Mo3Cr on amorphous Al2O3 | ML-r2SCAN meta-GGA (remark: a learned potential made the glass; this method failed a lab check) | effective work function 4.0 eV
crystalline W₃TiN₄/a-Al₂O₃ stack, with 2 interfacial O atoms per nm² | ML-r2SCAN meta-GGA (remark: a learned potential made the glass; this method failed a lab check) | effective work function 4.2 eV
Ir₃Y/a-Al₂O₃ stack, with 2 interfacial O atoms per nm² | ML-r2SCAN meta-GGA (remark: a learned potential made the glass; this method failed a lab check) | effective work function 4.2 eV
V3Pd on amorphous Al2O3 | ML-r2SCAN meta-GGA (remark: a learned potential made the glass; this method failed a lab check) | effective work function 4.1 eV
Mg₃W/a-HfO₂ stack | ML-r2SCAN meta-GGA (remark: a learned potential made the glass; this method failed a lab check) | effective work function 3.3 eV
AlFe/a-HfO₂ stack, with 7 interfacial O atoms per nm² | ML-r2SCAN meta-GGA (remark: a learned potential made the glass; this method failed a lab check) | effective work function 3.8 eV
Al₃Au/a-HfSiO₄ stack | ML-r2SCAN meta-GGA (remark: a learned potential made the glass; this method failed a lab check) | effective work function 3.9 eV
crystalline Mo₃Mg/a-HfO₂ stack, with 2 interfacial O atoms per nm² | ML-r2SCAN meta-GGA (remark: a learned potential made the glass; this method failed a lab check) | effective work function 3.9 eV
largely disordered ReTl/a-Al₂O₃ stack | ML-r2SCAN meta-GGA (remark: a learned potential made the glass; this method failed a lab check) | effective work function 4.0 eV
GaZr on amorphous SiO2 | ML-r2SCAN meta-GGA (remark: a learned potential made the glass; this method failed a lab check) | effective work function 4.0 eV
Re₃Mo/a-ZrO₂ stack | ML-r2SCAN meta-GGA (remark: a learned potential made the glass; this method failed a lab check) | effective work function 4.2 eV
Ni₃Mn/a-HfSiO₄ stack | ML-r2SCAN meta-GGA (remark: a learned potential made the glass; this method failed a lab check) | effective work function 4.5 eV